Within ML-r²SCAN+rVV10, non-crystalline SiBaZrON (29.5 at.% Si, 5.6 at.% Ba, 4.8 at.% Zr, 31.9 at.% O and 28.2 at.% N) (remark: a learned potential made the glass) is found to have a density ρ of 3.59 g/cm³. amorphous 82Ta2O5-18Al2O3 (mol%) was studied in ML-r²SCAN+rVV10 (remark: a learned potential made the glass), where its density ρ equals 6.92 g/cm³. Within ML-r²SCAN+rVV10, amorphous Sn21Sb14S46Te19 (remark: a learned potential made the glass) is found to have a density ρ of 4.66 g/cm³. Within ML-r²SCAN+rVV10, amorphous Ga73Al15Si12 oxide (remark: a learned potential made the glass) is found to have a density ρ of 4.53 g/cm³. amorphous 54.1HfO2-17.6Nb2O5-28.2TiO2 (mol%) was studied in ML-r²SCAN+rVV10 (remark: a learned potential made the glass), where its density ρ equals 6.58 g/cm³. Within ML-r²SCAN, amorphous Co71B25P4 (remark: a learned potential made the glass) is found to have a density ρ of 8.07 g/cm³. amorphous Si0.9Ge0.1O0.959N0.694 was studied in ML-r²SCAN+rVV10 (remark: a learned potential made the glass), where its density ρ equals 2.83 g/cm³. amorphous 54Ta2O5-33La2O3-13P2O5 (mol%) was studied in ML-r²SCAN+rVV10 (remark: a learned potential made the glass), where its density ρ equals 6.70 g/cm³. amorphous Al0.53Si0.47O0.745N0.66 was studied in ML-r²SCAN+rVV10 (remark: a learned potential made the glass), where its density ρ equals 2.98 g/cm³. Within ML-r²SCAN+rVV10, amorphous Si70Hf30 oxide (remark: a learned potential made the glass) is found to have a density ρ of 4.04 g/cm³. amorphous Ge11Sb3Te86 was studied in ML-r²SCAN+rVV10 (remark: a learned potential made the glass), where its density ρ equals 5.61 g/cm³. amorphous Ga24Si41Se25Te10 was studied in ML-r²SCAN+rVV10 (remark: a learned potential made the glass), where its density ρ equals 4.15 g/cm³. Within ML-r²SCAN+rVV10, amorphous 37.9Ta2O5-45.5SiO2-16.6HfO2 (mol%) (remark: a learned potential made the glass) is found to have a density ρ of 5.93 g/cm³. amorphous 41TeO2-38.6HfO2-10.8Ta2O5-9.6Nb2O5 (mol%) was studied in ML-r²SCAN+rVV10 (remark: a learned potential made the glass), where its density ρ equals 6.66 g/cm³. Within ML-r²SCAN+rVV10, amorphous 85.7HfO2-14.3Y2O3 (mol%) (remark: a learned potential made the glass) is found to have a density ρ of 8.48 g/cm³. amorphous Fe53B32Si15 was studied in ML-r²SCAN (remark: a learned potential made the glass), where its density ρ equals 6.44 g/cm³. amorphous 34.9In2O3-26.6B2O3-22Nb2O5-16.5MgO (mol%) was studied in ML-r²SCAN+rVV10 (remark: a learned potential made the glass), where its density ρ equals 4.93 g/cm³. Within ML-r²SCAN+rVV10, amorphous 51.5Nb2O5-40.9PbO-7.6TiO2 (mol%) (remark: a learned potential made the glass) is found to have a density ρ of 5.41 g/cm³. Within ML-r²SCAN+rVV10, amorphous As10Nb5Se50Te35 (remark: a learned potential made the glass) is found to have a density ρ of 4.97 g/cm³. Within ML-r²SCAN, amorphous Fe81Ta8B11 (remark: a learned potential made the glass) is found to have a density ρ of 8.67 g/cm³. Within ML-r²SCAN+rVV10, amorphous 73.4SiO2-18.3B2O3-8.3HfO2 (mol%) (remark: a learned potential made the glass) is found to have a density ρ of 2.52 g/cm³. Within ML-r²SCAN, amorphous Ta62P28Ge10 (remark: a learned potential made the glass) is found to have a density ρ of 12.95 g/cm³. Within ML-r²SCAN+rVV10, amorphous 71Ta2O5-29La2O3 (mol%) (remark: a learned potential made the glass) is found to have a density ρ of 7.41 g/cm³. Within ML-r²SCAN, amorphous Fe62As28Zr10 (remark: a learned potential made the glass) is found to have a density ρ of 7.23 g/cm³.